Approximate values: calculated results with some random noise added.

For a vacancy of Ge next to interstitial F in zinc-blende SiGe (F-43m, an ordered alloy) (remark: v_Ge–F_i(+1) can rearrange into a lower defect; v_Ge–F_i(0) can rearrange into a lower defect; v_Ge–F_i can rearrange into a lower defect), the metastable trap depth Ec − Et (+/0) at the approximate HSE06 level of theory is 0.66 eV.
With exchange and correlation described by approximate r2SCAN, the minimum energy found with respect to the nearest pair for charge -3 and defect–defect distance 4.5 Å for F on O's site next to a vacancy of Zr in HfZrO4 (Pc, an ordered alloy) (remark: F_O–v_Zr can rearrange into a lower defect) is about 1.0 eV.
The E_f^vac that approximate r2SCAN assigns to Zr migration by the vacancy mechanism in Ti (P63/mmc, hcp, on Ti's site, paired with a vacancy of Ti) is about 2.23 eV.
The predicted E_seg (relative to bulk GaN) for P_N at the In0.25Ga0.75N/GaN(0001) interface (2.85 × 10¹⁴ atoms per square centimeter), using approximate r2SCAN, is about -0.4 eV.
In approximate HSE06, the trap level Et − Ev (2-/4-) associated with a phosphorus–phosphorus defect pair (P_Si–P_Si) in zircon-type ZrSiO4 (remark: some electrons of P_Si–P_Si(-4) may be the host's own; P_Si–P_Si(-4) may not be converged) is about 6.53 eV.
The table lists the approximate HSE06 association energy for n-type limit, EF = Ec (isolated defects minus complex) for a vacancy–magnesium defect pair (V_Al–Mg_Al) in rhombohedral AlLaO3 as -0.3 eV.
With the approximate r2SCAN functional, the migration barrier along [0 0 1] for Ta_i migration in zircon-type ZrSiO4 (5+ charge state) works out to 1.50 eV.
For a system consisting of Mg_i migration in bulk 2H-WSe2 (2+ charge state), the approximate r2SCAN migration barrier in the (0 0 1) plane is 0.94 eV.
In approximate r²SCAN+rVV10, the work of separation per unit area associated with a BaNiF6(11-20) [R-3m]/Rb2PtS2(011) [Immm] stack is about 1.4 J/m^2.
For a system consisting of LaOCl on WSi2N4 (remark: this method failed a lab check: barrier for holes), the approximate r²SCAN+rVV10 with HSE06 band edges barrier height for holes going from WSi2N4 to LaOCl is 2.4 eV.
Based on approximate r2SCAN, the association energy for (Ga_Al–N_i)• from Ga_Al× + N_i• (isolated defects minus complex) for Ga on Al's site next to interstitial N in wurtzite AlN (P63mc) is estimated at -0.33 eV.
Modelling Be substituting for Al or Ga at the Al0.25Ga0.75N/GaN(0001) interface (2.85 × 10¹⁴ atoms per square centimeter) with approximate r2SCAN, one finds that the E_seg (relative to bulk GaN) is about 0.03 eV.
Q: What is the approximate r2SCAN dopant segregation energy (interface minus Si bulk) for N_Ge or N_Si at the Si0.75Ge0.25/Si(110) interface (1.19 × 10¹⁴ atoms per square centimeter) (remark: another sort of site lies lower; the alloy is an ordered stand-in)? A: about -0.2 eV.
For a scandium–niobium defect pair (Sc_Zr–Nb_Zr) in monoclinic ZrO2 (#14), the approximate r2SCAN trap level Et − Ev (-/2-) is about 3.48 eV.
